Estimates from a network trained on simulations for known or invented materials (not calculations):

[ML-DFT (r2SCAN)] Ba8La8CoCu2Sn2 (space group Amm2): shear modulus = 10.5 GPa
[ML-r2SCAN+rVV10] rhombohedral V16P6Au3Se9F3 (space group R-3m, #166): plasma frequency = 1.26 eV
[ML-DFT (r2SCAN)] orthorhombic SrCaSn2O6 (space group Pmc21, #26): hole mass = 3.7 m_e
[ML-DFT (r2SCAN)] (111)-oriented tetragonal Mn15Pd16Ag surface (space group P4/mmm, #123): surface energy = 1.69 J/m²
[ML-r2SCAN+rVV10 with HSE06 band edges] BAs(111)B/YOF(0001): valence offset (film less substrate) = 2.29 eV
[ML-HSE06 + spin-orbit coupling] InAs/CdS heterostructure on a (110) ZnTe substrate (remark: this method failed a lab check): electron barrier from the first layer into the second = 0.25 eV
[ML-DFT (r2SCAN)] crystalline Mo3VC4 on a ZrO2 substrate (remark: a learned potential made the glass; this method failed a lab check): effective work function = 4.22 eV
[ML-RPBE] (101)-oriented tetragonal BaIn2Sn9 surface (space group I41/a, #88): adsorption energy of H by RPBE = 0.23 eV